Surrogate-model predictions

Formula & Functional & Remark & Work of separation [J/m²] \\
\hline
Ccce AuSn$_4$(001)/Fm$\bar{3}$m LaBi(100) junction & estimated r2SCAN+rVV10 & - & 0.91 \\
P63/m Nb3Se4(10-10) on Fd-3m PrMg2(110) & estimated r2SCAN+rVV10 & - & 1.82 \\
I4/mmm NbPd$_3$(001)/Cmcm Pd$_3$Te$_2$(010) junction & estimated r2SCAN+rVV10 & - & 3.37 \\
Cmcm HfSi2(010) on Pnnm FeSe2(001) & estimated r2SCAN+rVV10 & this method failed a lab check: work of separation & 2.79 \\
Pm$\bar{3}$m Cu$_3$Au(111)/Im$\bar{3}$m W(110) junction & estimated r2SCAN+rVV10 & - & 3.99 \\
Pm$\bar{3}$m TmAu(111)/Pnma Ni$_3$B(010) junction & estimated r2SCAN+rVV10 & - & 3.78 \\
I4/m Ti$_5$Te$_4$(100)/Im$\bar{3}$m Cr(111) junction & estimated r2SCAN+rVV10 & - & 1.82 \\
Pnma IrGe(001)/I4/mcm W$_2$B(101) junction & estimated r2SCAN+rVV10 & - & 4.25 \\
P$\bar{3}$m1 MgCl$_2$(0001)/C2/c BeP$_2$(11$\bar{1}$) junction & estimated r2SCAN+rVV10 & - & 0.22 \\
Fd$\bar{3}$m LiGa(111)/P$\bar{3}$m1 TiSe$_2$(0001) junction & estimated r2SCAN+rVV10 & - & 0.9 \\
R$\bar{3}$c NdAlO$_3$(01$\bar{1}$2)/Pnma Sb$_2$S$_3$(100) junction & estimated r2SCAN+rVV10 & - & 0.72 \\
R$\bar{3}$m KTbS$_2$(10$\bar{1}$4)/F$\bar{4}$3m ZnSe(110) junction & estimated r2SCAN+rVV10 & - & 0.49 \\
P42/mnm CoGa3(001) on Pm-3m SrMg(110) & estimated r2SCAN+rVV10 & - & 2.09 \\
P-3m1 NiTe2(0001) on Pm-3m Ca3PN(100) & estimated r2SCAN+rVV10 & this method failed a lab check: work of separation & 1.07 \\
Cmc2$_1$ ZrGeTe$_4$(010)/R$\bar{3}$m Ge$_4$As$_2$Te$_7$(0001) junction & estimated r2SCAN+rVV10 & - & 0.21 \\
P6$_3$/mmc K$_3$P(10$\bar{1}$0)/P6$_3$/mmc AgCoO$_2$(0001) junction & estimated r2SCAN+rVV10 & - & 2.17 \\
P$\bar{3}$m1 Nd$_2$O$_3$(0001)/R$\bar{3}$m RbLuS$_2$(0001) junction & estimated r2SCAN+rVV10 & - & 0.24 \\
Pmmn CuTe(001)/C2/m As$_2$Te$_3$(100) junction & estimated r2SCAN+rVV10 & this method failed a lab check: work of separation & 0.28 \\
P6$_3$mc InN(11$\bar{2}$0)/P4/nmm AcOCl(001) junction & estimated r2SCAN+rVV10 & - & 1.1 \\
P2$_1$3 CoSi(110)/Fd$\bar{3}$m ZnRh$_2$O$_4$(110) junction & estimated r2SCAN+rVV10 & this method failed a lab check: work of separation & 3.15 \\
P-3m1 Ag2F(10-10) on Im-3m V(100) & estimated r2SCAN+rVV10 & - & 3.66 \\
Pnnm PtGe2(110) on P4/mbm Mo3B2(201) & estimated r2SCAN+rVV10 & - & 2.89 \\
Pm-3m ThTe(110) on Fd-3m HfMo2(110) & estimated r2SCAN+rVV10 & - & 3 \\
P4/mbm V$_3$B$_2$(201)/Fd$\bar{3}$m MgAl$_2$O$_4$(100) junction & estimated r2SCAN+rVV10 & this method failed a lab check: work of separation & 2.71 \\